monoclinic NaSr2GdBr2O4 (C2/m, monoclinic) by ML-r2SCAN meta-GGA → vib. free energy (200 K) 19 meV per atom
triclinic Na6CoF12 (P-1, triclinic) by ML-r²SCAN+U → vib. free energy (200 K) 32 meV per atom
rhombohedral CaPtO2 (R-3m, rhombohedral) by ML-r²SCAN+U → vib. free energy (200 K) 43 meV per atom
tetragonal La2RhCuAs2O2 (P-4m2, tetragonal) by ML-r2SCAN meta-GGA → vib. free energy (200 K) 11 meV per atom
rhombohedral LaGa(BO3)2 (R-3, rhombohedral) by ML-r2SCAN meta-GGA → vib. free energy (200 K) 86 meV per atom
cubic RuBi2 (Pa-3, cubic) by ML-r2SCAN meta-GGA → vib. free energy (200 K) -17 meV per atom
cubic CeIr2Ru2O12 (Fm-3m, cubic) by ML-r2SCAN meta-GGA → vib. free energy (200 K) 57 meV per atom
α-Li7VN4 by ML-r2SCAN meta-GGA → vib. free energy (200 K) 79 meV per atom
tetragonal SiGeO (P4/nmm, tetragonal) by ML-r2SCAN meta-GGA → vib. free energy (200 K) 44 meV per atom
BeH2 (Ibam) by ML-r²SCAN+rVV10 → vib. free energy (200 K) 182 meV per atom
monoclinic K2CrCl4 (C2/m, monoclinic) by ML-r²SCAN+U → vib. free energy (200 K) -4 meV per atom
orthorhombic Ag2CdGeS2Se2 (Fmm2, orthorhombic) by ML-r²SCAN+rVV10 → vib. free energy (200 K) -6 meV per atom
cubic Pb2Tb2O7 (Fd-3m, cubic) by ML-r²SCAN+rVV10 → vib. free energy (200 K) 41 meV per atom
CeAl8Zn12Co15 (P4/m) by ML-r2SCAN meta-GGA → vib. free energy (200 K) 22 meV per atom
orthorhombic RbAgCO3 (Ibca, orthorhombic) by ML-r2SCAN meta-GGA → vib. free energy (200 K) 62 meV per atom
Ca4ScInH2S7 (P213) by ML-r²SCAN+rVV10 → vib. free energy (200 K) 38 meV per atom